Rh(001) on Ti-ended Ti2SC(0001) (211 MAX structure); ML-r2SCAN+rVV10 (remark: this method failed a lab check); work of separation: 5.93 J m-2
Pt3Sn(111)/TiSi-terminated Mn5Si3-structured Ti5Si3(0001); ML-r2SCAN+rVV10 (remark: this method failed a lab check); work of separation: 3.77 J m-2
Fe(110)/fluorite-structured CeO2(111); ML-r2SCAN+rVV10 (remark: this method failed a lab check); work of separation: 2.23 J m-2
TiN(001)/calcium hexaboride-structured LaB6(111); ML-r2SCAN+rVV10 (remark: this method failed a lab check); work of separation: 1.20 J m-2